Rough figures, taken from calculations and perturbed at random

When the fluorine–indium complex (F_i–In_Hf) in monoclinic hafnium oxide (P21/c, no. 14) is calculated with approximate HSE06 (remark: In_Hf–F_i(0) can rearrange into a lower defect; the host may rearrange around In_Hf–F_i(0); In_Hf–F_i can rearrange into a lower defect; the host may rearrange around F_i(0); F_i can rearrange into a lower defect), the binding energy of the complex (positive if bound) for neutral pair from neutral constituents is 1.8 eV. When the hydrogen–fluorine complex (H_i–F_O) in theta-alumina (C2/m, no. 12) is calculated with approximate HSE06, the binding energy of the complex (positive if bound) for (F_O-H_i)^-2 formed from F_O^-1 + H_i^-1 is 0.04 eV.